# Neural-network predictions for possibly hypothetical materials (not calculations)

the In0.625Al0.375As0.375P0.625–Ga0.1875Al0.8125As heterointerface grown on GaAs(110) was studied in ML-HSE06 + spin-orbit coupling (remark: this method failed a lab check), where its ΔEv (first layer relative to the second layer) equals 0.1 eV.
the aluminum phosphide–indium arsenide heterointerface grown on InP(001) was studied in ML-HSE06 + spin-orbit coupling (remark: this method failed a lab check), where its ΔEv (first layer relative to the second layer) equals -0.8 eV.
CdS0.375Se0.5625Te0.0625/Cd0.25Mg0.75Se0.625Te0.375 on GaSb(001) was studied in ML-HSE06 + spin-orbit coupling (remark: this method failed a lab check), where its ΔEv (first layer relative to the second layer) equals -0.1 eV.
In0.25Ga0.75As/Si0.5Ge0.5 on Si0.03125Ge0.96875(001) was studied in ML-HSE06 + spin-orbit coupling (remark: this method failed a lab check), where its ΔEv (first layer relative to the second layer) equals -0.1 eV.
Within ML-HSE06 + spin-orbit coupling, GaAs0.5625Sb0.4375/AlAs0.0625P0.9375 on InP(001) (remark: this method failed a lab check) is found to have a ΔEv (first layer relative to the second layer) of 1.0 eV.
Within ML-HSE06 + spin-orbit coupling, the In0.25Ga0.75As0.1875Sb0.8125–Ga0.0625In0.9375P heterointerface grown on GaSb(001) (remark: this method failed a lab check) is found to have a ΔEv (first layer relative to the second layer) of 0.7 eV.
Within ML-HSE06 + spin-orbit coupling, the indium arsenide–In0.5Al0.5As0.5Sb0.5 heterointerface grown on InP(001) (remark: this method failed a lab check) is found to have a ΔEv (first layer relative to the second layer) of -0.2 eV.
Within ML-HSE06 + spin-orbit coupling, Al0.25Ga0.75As0.0625P0.625Sb0.3125/Al0.1875Ga0.8125As on GaAs(001) (remark: this method failed a lab check) is found to have a ΔEv (first layer relative to the second layer) of 0.2 eV.